Estimates for ideal, clean interfaces

{"compound": "Pnma SrHfO3(001) on F-43m BeTe(100)", "method": "ML-predicted r2SCAN+rVV10", "work of separation [J/m^2]": 1.72}
{"compound": "Im-3m Cs(100) on C2/c Li3TaO4(001)", "method": "ML-predicted r2SCAN+rVV10", "remark": "this method failed a lab check: work of separation", "work of separation [J/m^2]": 0.53}
{"compound": "fcc Pd (110) on orthorhombic Na3AgO2 (011)", "method": "ML-predicted r2SCAN+rVV10", "remark": "this method failed a lab check: work of separation", "work of separation [J/m^2]": 1.27}
{"compound": "P213 FeSi(110) on F-43m TaRuSb(110)", "method": "ML-predicted r2SCAN+rVV10", "work of separation [J/m^2]": 4.36}
{"compound": "A15 Nb3Te (100) on trigonal Ge2Sb2Te5 (0001)", "method": "ML-predicted r2SCAN+rVV10", "remark": "this method failed a lab check: work of separation", "work of separation [J/m^2]": 2.14}
{"compound": "rock salt-structured KCl (110)–TiN (001) interface", "method": "ML-predicted r2SCAN+rVV10", "remark": "this method failed a lab check: a work of adhesion's change between two substrates", "work of separation [J/m^2]": 0.41}
{"compound": "orthorhombic FeAl6 (001) on tetragonal MnAl (001)", "method": "ML-predicted r2SCAN+rVV10", "work of separation [J/m^2]": 3.49}
{"compound": "orthorhombic BaH2 (001) on rhombohedral InSe (0001)", "method": "ML-predicted r2SCAN+rVV10", "work of separation [J/m^2]": 0.38}
{"compound": "tetragonal NbAs (103) on orthorhombic TlF3 (101)", "method": "ML-predicted r2SCAN+rVV10", "remark": "this method failed a lab check: work of separation", "work of separation [J/m^2]": 2.29}
{"compound": "Fm-3m Mg2Sn(110) on F-43m HoAuSn(110)", "method": "ML-predicted r2SCAN+rVV10", "work of separation [J/m^2]": 1.99}
{"compound": "Cmcm CaPtO3(011) on Fm-3m SrS(100)", "method": "ML-predicted r2SCAN+rVV10", "work of separation [J/m^2]": 1.29}
{"compound": "monoclinic Pt3Si (110) on monoclinic Ni5Ge3 (100)", "method": "ML-predicted r2SCAN+rVV10", "work of separation [J/m^2]": 3.34}
{"compound": "Cmme Pb2OClF(010) on Pm-3m SrTiO3(110)", "method": "ML-predicted r2SCAN+rVV10", "work of separation [J/m^2]": 0.68}
{"compound": "P-6m2 ZrTe(10-11) on P4/mmm PdHg(101)", "method": "ML-predicted r2SCAN+rVV10", "work of separation [J/m^2]": 2.22}
{"compound": "orthorhombic NbB (001) on tetragonal Ta4N5 (100)", "method": "ML-predicted r2SCAN+rVV10", "work of separation [J/m^2]": 3.22}
{"compound": "monoclinic CoGe (110) on cubic YH2 (110)", "method": "ML-predicted r2SCAN+rVV10", "work of separation [J/m^2]": 2.07}
{"compound": "cubic TaIr3 (100) on cubic LaPb3 (100)", "method": "ML-predicted r2SCAN+rVV10", "work of separation [J/m^2]": 3.27}
{"compound": "bcc Cr (110) on cubic CoAl (110)", "method": "ML-predicted r2SCAN+rVV10", "work of separation [J/m^2]": 5.33}
{"compound": "I4/mcm Cr5B3(112) on I4/mmm WSi2(001)", "method": "ML-predicted r2SCAN+rVV10", "work of separation [J/m^2]": 4.55}
{"compound": "cubic TmAu (111) on orthorhombic Sc2Te3 (001)", "method": "ML-predicted r2SCAN+rVV10", "remark": "this method failed a lab check: work of separation", "work of separation [J/m^2]": 1.47}
{"compound": "Pmn21 Cu2MgSiS4(010) on Pnma Cd2GeAs4(100)", "method": "ML-predicted r2SCAN+rVV10", "work of separation [J/m^2]": 0.61}
{"compound": "cubic LaS (100) on cubic SrMg (100)", "method": "ML-predicted r2SCAN+rVV10", "work of separation [J/m^2]": 1.17}
{"compound": "hexagonal Co (0001) on monoclinic ZrSe3 (001)", "method": "ML-predicted r2SCAN+rVV10", "remark": "this method failed a lab check: work of separation", "work of separation [J/m^2]": 1.41}
{"compound": "hexagonal NbSi2 (0001) on fcc Rh (111)", "method": "ML-predicted r2SCAN+rVV10", "work of separation [J/m^2]": 5.43}